Estimated by a model fitted to DFT

Crystal	Space group	System	Functional	Remark	Result
titanium dioxide	I4₁/amd, no. 141	vanadium hopping between interstitial positions, anatase, triply positive	ML-estimated HSE06	-	migration barrier 1.24 eV
HfO2	Pca21	nearest-neighbour configuration of the C interstitial and Lu on the Hf sublattice	ML-predicted HSE06	shallow levels aren't counted	ε(-1/-3) above the valence band maximum 3.94 eV
ceria (CeO2)	-	Li_Ce-Fe_i pair	ML-predicted HSE06	-	binding energy of the complex formed via Li_Ce(-3) + Fe_i(+2) → Li_Ce–Fe_i(-1) 2.23 eV
Al2O3	-	N_i, q = +1, corundum	ML-r2SCAN	-	migration enthalpy 2.49 eV
wurtzite GaN	P63mc	Ga_N-Ni_Ga complex	surrogate HSE06	-	binding energy of the complex formed via Ga_N(+3) + Ni_Ga(0) → Ga_N–Ni_Ga(+3) 3.55 eV
TiC	-	S on the C site paired with a C vacancy, rock-salt	ML-r2SCAN	-	rate-limiting migration barrier 4.17 eV
cubic Y2O3	-	sulfur substituting for oxygen beside a C_Y substitution	ML-HSE06	-	binding energy associated with C_Y(+1) + S_O(+4) → C_Y–S_O(+5) 2.06 eV
zinc-blende ZnTe	-	1NN complex of an empty Zn lattice site with Ge at a site normally held by Zn	estimated HSE06	-	equilibrium binding energy at the conduction band's bottom 0.12 eV
3C-SiC	-	Ni replacing a C atom beside a B atom occupying a C site	ML-estimated HSE06	-	binding energy (positive if they attract) (B_C(-1) + Ni_C(0) → B_C–Ni_C(-1)) 0.46 eV
GaAs	F-43m	migration of interstitial oxygen, zinc-blende, charge -2	ML-predicted HSE06	-	migration energy 1.82 eV
SiGe, ordered as zinc blende (the real alloy is random)	-	Sn_Ge-V_Si pair	estimated HSE06	shallow levels aren't counted	ε(0/-1) above the valence band maximum 0.44 eV
zircon, ZrSiO4	-	Be_Zr substitutional defect directly beside substitutional Te on the O site	ML-predicted HSE06	-	binding energy (attraction positive) for Be_Zr(+1) + Te_O(+2) → Be_Zr–Te_O(+3) 4.49 eV
α-quartz SiO2	-	1NN complex of an extra Cr atom between lattice sites with interstitial Cu	ML-estimated HSE06	-	binding energy (positive if they attract) (between neutral defects) 1.91 eV
h-BN	P63/mmc	one B atom in place of a host N atom directly beside one Ga atom in place of a host B atom	ML-estimated HSE06	-	stabilization energy of the pair in B_N(+1) + Ga_B(0) → B_N–Ga_B(+1) 1.68 eV
Si-I	-	substitutional Al on the Si sublattice next to a Na_i interstitial	estimated HSE06	-	binding energy (positive if they attract) (between neutral defects) 1.71 eV
rock-salt TiN	-	Ta(N) diffusing via V(N)	ML-r2SCAN	-	long-range migration barrier 3.84 eV